Within ML-r2SCAN+rVV10, PaNiTlS3 in P-1, no. 2 is found to have an elastic shear modulus of 20.2 GPa.

Within ML-DFT-r2SCAN, CoInO3 in P21/m is found to have an elastic shear modulus of 66 GPa.

Nb3Ru2O10 in Pna21, no. 33 was studied in ML-DFT-r2SCAN, where its elastic shear modulus equals 90 GPa.

Within ML-DFT-r2SCAN, Fe2In3Al3Lu4 in P63/mmc, no. 194 is found to have an elastic shear modulus of 56 GPa.